# ML estimates for materials that may not exist (not calculations)

compound  symmetry  theory  plasma energy ħω_p [eV]
La₂RhAgSb₄  No. 115  ML-r2SCAN+rVV10  3.89
Ta3MnCu8  R3m  ML-r²SCAN  2.71
Ba₈V₃Cu₄Sn₉Pt₁₆  No. 3  ML-r²SCAN  1.87
Hf3B16Ir6Ru15W10  P4/nmm  ML-r²SCAN  3.09
Sc3SiB6  P321  ML-r²SCAN  3.48
FeCo2Pd3  P4/mmm  ML-r²SCAN  6.47
Nb₂MnFeSi₂  No. 26  ML-r²SCAN  1.64
GaSiSb  No. 14  ML-r²SCAN  1.35
EuIn3  P63/mmc  ML-r²SCAN  3.69
Th₃Mn₄Al₂Sn₃Pd₁₃  No. 41  ML-r²SCAN  2.51
Ti₂TaPt  No. 131  ML-r²SCAN  3.31
Y6AgAl3  P21/m  ML-r²SCAN  1.56
ZrTa₂Mn  No. 71  ML-r²SCAN  4.99
Ca₅Cu₂Ag₅  No. 12  ML-r²SCAN  4.39
TiMoRe₂  No. 227  ML-r²SCAN  3.90
La3Pd2Ag4  C2/m  ML-r²SCAN  3.65